Machine-learning estimates, not calculations

film of W(110) [Pm-3n] on SiO2(01-11) [P3221] | ML-predicted r2SCAN+rVV10 (remark: this method failed a lab check: work of separation) | work of separation (WoS): 2.43 J m⁻²
film of LaSn3(100) [Pm-3m] on BaTe2(112) [I4/mcm] | ML-predicted r2SCAN+rVV10 (remark: this method failed a lab check: work of separation) | work of separation (WoS): 0.94 J m⁻²
film of TaB(010) [Cmcm] on Ag3Sn(001) [Pmmn] | ML-predicted r2SCAN+rVV10 | work of separation (WoS): 3.39 J m⁻²
film of TiIr3(111) [Pm-3m] on LaPt2(111) [Fd-3m] | ML-predicted r2SCAN+rVV10 | work of separation (WoS): 4 J m⁻²